Estimates, from a fitted model

Columns: ML-estimated ΔH_f [eV/atom]; ML-estimated volume per atom [Å³]; ML-estimated Debye temperature [K]; ML-estimated bulk modulus [GPa]
silver tellurate (Ag2TeO4): -0.75 14.01 210 80